Compound	Space group	Method	Remark	ω_max(Γ) [cm-1]
triclinic InGa₁₄SnO₂₄	No. 1	ML-r2SCAN+U	without LO-TO splitting	739
orthorhombic NaSb₂F₇	No. 62	ML-r2SCAN+rVV10	without LO-TO splitting	590
orthorhombic Ge₂B₂As₄O₁₃	No. 32	ML-HSE	without LO-TO splitting	1349
MgHfSb2O8	Cmmm	ML-r2SCANh	without LO-TO splitting	811
orthorhombic TaV₄W₃	No. 47	ML-r²SCAN	without LO-TO splitting	312
Sc3In2Ag4SbS9	Pm	ML-r2SCAN+rVV10	without LO-TO splitting	345
hexagonal RbCoCl₃	No. 194	ML-r2SCAN+U+rVV10	without LO-TO splitting	292
orthorhombic Mn₆IrAl	No. 38	ML-r²SCAN	without LO-TO splitting	318
trigonal BiCrAsO₆	No. 163	ML-r²SCAN	without LO-TO splitting	708
orthorhombic Ca₂MgBi₂	No. 36	ML-r2SCAN+rVV10	without LO-TO splitting	261
Cr2MnAl	I-43m	ML-r²SCAN	without LO-TO splitting	330
tetragonal MnBe₂N₂	No. 139	ML-r2SCANh	without LO-TO splitting	969
FrPt2	I4/mmm	ML-r2SCAN+rVV10	without LO-TO splitting	209
triclinic Sr₆Y₂NbSiTe₂O₁₈	No. 2	ML-r2SCAN+U	without LO-TO splitting	866
tetragonal LaIn(AsO₄)₂	No. 82	ML-r²SCAN	without LO-TO splitting	819
orthorhombic MgCuS	No. 71	ML-HSE	without LO-TO splitting	358